Surrogate-model predictions (not simulated directly)

HfNbGaGe3 (C2), (1 1 1)-oriented surface; ML-DFT (r2SCAN); surface energy: 1.48 J/m²
YNb2Mn3 (Pm), (1 0 1)-oriented surface; ML-DFT (r2SCAN); surface energy: 1.76 J/m²
ZrO2 (Pca21), (210) surface; ML-DFT (r2SCAN); surface energy: 1.45 J/m²
C16H13BN2 (P2_1), (0 1 1)-oriented surface; ML-r²SCAN+rVV10; surface energy: 0.11 J/m²
mercury indium selenide (Cccm), (0 1 0)-oriented surface; ML-r²SCAN+rVV10; surface energy: 0.27 J/m²
YMn2S4 (P-1), (212) surface; ML-r²SCAN+rVV10; surface energy: 0.66 J/m²
Ba2Al3Zn9In3Ga (P1), (0 1 1)-oriented surface; ML-DFT (r2SCAN); surface energy: 0.75 J/m²
Na6Ti2O7 (C2/c), (0 0 1)-oriented surface; ML-DFT (r2SCAN); surface energy: 0.59 J/m²
La3SbSe3 (R3c), (11-20) surface; ML-r²SCAN+rVV10; surface energy: 0.95 J/m²
BaAg2As2 (I4/mmm), (1 0 5)-oriented surface; ML-DFT (r2SCAN); surface energy: 0.52 J/m²
Sc5In2Te2 (Cmce), (1 0 0)-oriented surface; ML-DFT (r2SCAN); surface energy: 0.55 J/m²
CrAg3 (Pm-3m), (1 0 0)-oriented surface; ML-DFT (r2SCAN); surface energy: 1.20 J/m²